Neural-network predictions for possibly hypothetical materials (not first-principles results).

formula; symmetry; system; method; remark; result
LiCr3O4; P-1; -; ML-r²SCAN+U; -; effective hole mass 5.0 m0
IrCo3; Pm-3m, No. 221; -; ML-DFT-r2SCAN; -; room-temperature resistivity 10.0 micro-ohm cm
In0.5625Al0.4375As/ZnSe0.75Te0.25 on InP(001); -; -; ML-HSE06+SOC; this method failed a lab check; conduction band discontinuity ΔEc (positive if higher in ZnSe0.75Te0.25) 0.21 eV
Ge2ThN4; R-3, No. 148; (11-20)-oriented surface; ML-DFT-r2SCAN; -; surface energy σ 1.39 J/m^2
Ti3Sr/amorphous Al2O3; -; -; ML-DFT-r2SCAN; "a learned potential made the glass; this method failed a lab check"; eWF 3.22 eV
KBe2ZnSbP4; P-1, No. 2; -; ML-r²SCAN+rVV10; -; estimated band-gap energy 0.71 eV
NaSeH·H2Se; C2/m, No. 12; -; ML-r²SCAN+rVV10; -; electron effective mass m* 0.38 m0
GeSe; Pnma, No. 62; substitutional O on the Se site, under the most favorable growth conditions for the defect; ML-r²SCAN+rVV10 with HSE06 band edges; further charges may be stable; defect formation energy at mid-gap 1.00 eV
YGa2 in contact with 3C-SiC(001); -; -; ML-DFT-r2SCAN; -; specific interfacial energy 1.83 J/m^2
monolayer MoSSe (S side down)/HfTe2; -; -; ML-r²SCAN+rVV10; -; Wad (unrelaxed) 0.26 J/m^2
a-Al2O3–ZrO2–Ta2O5 (35.2 mol% Al2O3, 59.2 mol% ZrO2, 5.6 mol% Ta2O5); -; -; ML-DFT-r2SCAN; a learned potential made the glass; static relative permittivity εr 15.8
La4PtSe3; Cmmm, No. 65; neutral La vacancy, La-rich regime; ML-r²SCAN+rVV10; -; defect formation enthalpy ΔHf 3.01 eV
Ba2As7I; P21/m; -; ML-r²SCAN+rVV10; -; effective hole mass 1.00 m0
TaRuSi; Ima2, No. 46; -; ML-DFT-r2SCAN; -; room-temperature resistivity 183 micro-ohm cm
KSiAsTe; P21/c, No. 14; F interstitial; an ML model of the study of a defect (r²SCAN+rVV10, against HSE06's band edges); further charges may be stable; energy of formation of the defect with the Fermi energy at the gap centre, in the growth limit that favours it 1.18 eV
amorphous Al49La34Pb9Si8 oxynitride with 25% N; -; -; ML-r²SCAN+rVV10; a learned potential made the glass; mass density 4.98 g cm⁻³
CsRbPbBr4; I4mm; -; ML-r²SCAN+rVV10; -; electron effective mass m* 0.35 m0
In0.8125Ga0.1875As0.3125P0.6875–MgS0.3125Se0.5625Te0.125 heterointerface, coherently strained to (001)-oriented CdS0.375Se0.625; -; -; ML-HSE06+SOC; this method failed a lab check; conduction band discontinuity ΔEc (positive if higher in MgS0.3125Se0.5625Te0.125) 1.01 eV
Sc4V6Bi3P; I-4m2; Bi and V on each other's sites, charge: 0; ML-DFT-r2SCAN; -; swap energy ΔE_swap for two nearby atoms 2.53 eV
In2Se5; C2; (101) surface, from the bulk band edges; ML-r²SCAN+rVV10; -; ionisation energy 5.70 eV
NbAlFe4CoNi; P63/mmc; -; ML-DFT-r2SCAN; -; estimated band-gap energy 0.00 eV
a-Ge30As33S37 (at.%); -; -; ML-r²SCAN+D3; a learned potential made the glass; formation energy -0.07 eV atom⁻¹
TiIr in contact with AlGaAs2(001); -; -; ML-r²SCAN with HSE06 band edges; this method failed a lab check; Schottky barrier height for electrons 0.77 eV
amorphous Nb62Si20B18 oxide; -; -; ML-r²SCAN+rVV10; a learned potential made the glass; modulus of elasticity in tension 58 GPa
Ti3Pd4As4; Pm; -; ML-DFT-r2SCAN; -; modulus of rigidity 52 GPa
CuTe; P-3m1, No. 164; -; ML-r²SCAN+rVV10; -; K0 33.6 GPa
PbScS3; R-3, No. 148; substitutional Zr on the Sc site; ML-DFT-HSE06; further charges may be stable; (0/+1) level relative to the valence band maximum 1.04 eV
LaRuIn4; Cmcm, No. 63; -; ML-DFT-r2SCAN; -; K0 74 GPa
Zr5Ge3 in contact with AlN(10-10); -; -; ML-r²SCAN with HSE06 band edges; this method failed a lab check; Schottky barrier height for electrons 2.39 eV
TlSrBr3; Pnma, No. 62; (010)-oriented surface, from the bulk band edges; ML-r²SCAN+rVV10; -; ionisation energy 6.36 eV
Cs2KVSe3S; Pnma, No. 62; -; ML-r²SCAN+rVV10; -; estimated band-gap energy 1.62 eV
Gd3NbO7(100) [Cmcm] on ZrTe3(001) [P21/m]; -; -; ML-r²SCAN+rVV10; this method failed a lab check; ideal work of separation (W_sep) 0.48 J/m^2